These calculated values have been blurred a little, so none is exact.

Property: binding energy Eb (energy cost of separating the pair) for neutral pair from neutral constituents; system: a tungsten-on-hafnium substitution neighboring a nitrogen-on-oxygen substitution (WHf–NO) in monoclinic ordered Hf0.5Zr0.5O2 (#7, ordered alloy phase) (remark: a level of N_O–W_Hf may be missing); approximate HSE06 hybrid DFT value: 2.69 eV.
Checked the approximate HSE06 hybrid DFT binding energy Eb (energy cost of separating the pair) for neutral pair from neutral constituents for an yttrium-on-hafnium substitution neighboring a nitrogen-on-oxygen substitution (YHf–NO) in tetragonal hafnium silicate (#141) and got about 1.74 eV.
Approximate HSE06 hybrid DFT | oxygen in an interstitial position neighboring a tellurium substitutional (O_{i}–Te_{Si}) in diamond cubic silicon | binding energy Eb (energy cost of separating the pair) for neutral pair from neutral constituents | about 0.41 eV
For reference, the approximate HSE06 hybrid DFT binding energy Eb (energy cost of separating the pair) for neutral pair from neutral constituents for Si on C's site next to Ti on Si's site in 4H-SiC (P63mc) is 0.52 eV.
Question: For a zinc substitutional neighboring a phosphorus substitutional (ZnSi–PSi) in diamond cubic silicon, what is the binding energy Eb (energy cost of separating the pair) for neutral pair from neutral constituents in approximate HSE06 hybrid DFT? Answer: about 1.69 eV.
Next is a sodium-on-zinc substitution neighboring a chlorine-on-oxygen substitution (NaZn–ClO) in wurtzite zinc oxide (remark: a level of Na_Zn may be missing), where approximate HSE06 hybrid DFT puts the binding energy Eb (energy cost of separating the pair) for neutral pair from neutral constituents at 3.3 eV.
The value we adopt for the approximate HSE06 hybrid DFT binding energy Eb (energy cost of separating the pair) for neutral pair from neutral constituents of a zinc-on-gallium substitution neighboring a silicon-on-arsenic substitution (ZnGa–SiAs) in zinc-blende gallium arsenide (#216) is about 0.07 eV.
The approximate HSE06 hybrid DFT functional places the binding energy Eb (energy cost of separating the pair) for neutral pair from neutral constituents for fluorine in an interstitial position neighboring a sulfur substitutional (F_{i}–S_{Si}) in diamond cubic silicon at 1.28 eV.
In the approximate HSE06 hybrid DFT description of a tin-on-gallium substitution neighboring a tin-on-gallium substitution (SnGa–SnGa) in wurtzite gallium nitride, the binding energy Eb (energy cost of separating the pair) for neutral pair from neutral constituents is about -0.37 eV.
For a zirconium-on-hafnium substitution neighboring a zirconium-on-hafnium substitution (ZrHf–ZrHf) in ferroelectric orthorhombic hafnium oxide, the approximate HSE06 hybrid DFT binding energy Eb (energy cost of separating the pair) for neutral pair from neutral constituents is -0.16 eV.
For the binding energy Eb (energy cost of separating the pair) for neutral pair from neutral constituents of hydrogen in an interstitial position neighboring a zinc-site vacancy (H_{i}–V_{Zn}) in zinc-blende ZnSe (#216), approximate HSE06 hybrid DFT yields about 3.7 eV.
In approximate HSE06 hybrid DFT, the binding energy Eb (energy cost of separating the pair) for neutral pair from neutral constituents associated with Mg on Al's site next to Sr on La's site in rhombohedral LaAlO3 (R-3c) is 0.37 eV.
We report the approximate HSE06 hybrid DFT binding energy Eb (energy cost of separating the pair) for neutral pair from neutral constituents for a carbon-site vacancy neighboring a boron-on-silicon substitution (VC–BSi) in 3C-silicon carbide (#216) as 2.99 eV.
